| formula | space group | method | colour CIELAB (L*) |
|---|---|---|---|
| Sr2GeSi | Pmmm | ML-r2SCAN meta-GGA | 67 |
| rhombohedral AuBaPdW | R3m | ML-r2SCAN meta-GGA | 74 |
| monoclinic NNaSc3 | C2/c | ML-r2SCAN meta-GGA | 70 |
| Mg3CuBi12 | P4/mmm | ML-r2SCAN meta-GGA | 89 |
| monoclinic AlAsSc4Te2 | P2/m | ML-r2SCAN meta-GGA | 67 |
| hexagonal Mn2Pt3Sr | P6/mmm | ML-r2SCAN meta-GGA | 80 |
| tetragonal Al7Cu2InLa2Ni8 | I4mm | ML-r2SCAN meta-GGA | 76 |
| tetragonal AsO2Ti2 | I4/mmm | ML-r2SCAN meta-GGA | 68 |
| orthorhombic CuGeIrSi | Cmcm | ML-r2SCAN meta-GGA | 74 |
| orthorhombic Mg2P2Ru4Sc2Y3 | Fddd | ML-r2SCAN meta-GGA | 77 |
| hexagonal Pd15Sr4Ti | P6_3/mmc | ML-r2SCAN meta-GGA | 79 |
| Sr8Ca18Y6Ni3Rh | P4/mmm | ML-r2SCAN meta-GGA | 83 |
| tetragonal Co2Ga3Mo | P4/mmm | ML-r2SCAN meta-GGA | 77 |
| cubic Hf6IrTl2W | Pm-3m | ML-r2SCAN meta-GGA | 77 |
| cubic Os3Si7 | Im-3m | ML-r2SCAN meta-GGA | 61 |
| MgZrSc2 | P4/mmm | ML-r2SCAN meta-GGA | 81 |
| rhombohedral CuMgN6TiZr6 | R3m | ML-r2SCAN meta-GGA | 79 |
| monoclinic AsBa2GeIn | P2_1/m | ML-r2SCAN+rVV10 | 67 |
| tetragonal Ge4Ir3MgSr2 | P-4m2 | ML-r2SCAN meta-GGA | 78 |
| orthorhombic AsHf4Te3 | Cmmm | ML-r2SCAN+rVV10 | 72 |
| orthorhombic B12Mn5Ta10Ti6 | Imm2 | ML-r2SCAN meta-GGA | 77 |
| tetragonal CoNbPt2 | I4/mmm | ML-r2SCAN meta-GGA | 79 |
| trigonal AsCe3Cu4P2Pt2 | P-3 | ML-r2SCAN meta-GGA | 74 |
| rhombohedral CaHf2P | R-3m | ML-r2SCAN meta-GGA | 73 |